Read every value below as a machine-learned estimate of what the stated method would give, not as a calculation or measurement. Some random noise has been added.

Applied to a complex of the Y_Ge substitutional defect and the H-on-Ge substitution at nearest-neighbour separation in SiGe, ML-predicted HSE06 gives the neutral-state binding energy as 2.97 eV.
We consider a single C interstitial next to interstitial Ag in rock-salt MgO (remark: all defects neutral), for which the ML-predicted HSE06 defect-defect binding energy is 4.7 eV.
Note on In(101) on Mo2C(111) (ζ-Fe2N structure) with 9.2e14 N atoms per square centimetre trapped beneath the film (remark: this method has passed no lab check, and failed one on pairs that react): relaxed separation work with ML-predicted r2SCAN+rVV10 is about 1.49 J/m2.
For a system consisting of pseudobrookite-type Ta3N5(110) covered first with Si at an areal density of 3.6 nm^-2 and then with TiN(001) (remark: not checked against measurements), the ML-predicted r2SCAN impurity-modified work of separation is about 0.3 J/m2.
Property: interface segregation energy; system: substitutional Bi sitting between the K (bcc) film and the Si(111) surface (remark: an idealized interface); ML-predicted r2SCAN value: -2.14 eV.
We consider an interface holding Cl impurities at 5.1e14 cm⁻² between Ni(111) and bixbyite-type Y2O3(110) (remark: this method failed a lab check: a work of adhesion's change between two substrates), for which the ML-predicted r2SCAN+rVV10 work of separation is 0.58 J/m².
The entry for germanium with Cr on the Ge sublattice sitting right next to the Cr_Ge substitutional defect records the ML-predicted HSE06 binding energy (energy released when two neutral defects form a neutral pair) as 1.9 eV.
With the ML-predicted r2SCAN functional, the bulk-to-interface segregation energy for Cr3Si on Si(001) with the Li_i defect at the interface (remark: an idealized interface) works out to -0.5 eV.
In the case of the first-neighbour pair formed by an interstitial B atom and substitutional Cr on the Sc site in bixbyite Sc2O3, the association energy (energy released on pairing, with all species neutral) from ML-predicted HSE06 is 1.8 eV.
Applied to Au(001) deposited over 1.3e15 atoms/cm² of Mg on IrO2(101) (rutile structure) (remark: this method has passed no lab check, and failed one on pairs that react), ML-predicted r2SCAN+rVV10 gives the relaxed work of separation (cost per unit area of detaching the film, with the impurity on the more favourable face) as about 3.34 J/m2.
Next is the 1NN complex of one Cl atom in place of a host S atom with an adsorbed vanadium atom in monolayer MoS2, where ML-predicted HSE06 puts the binding energy (separated minus paired, all defects neutral) at 2.6 eV.
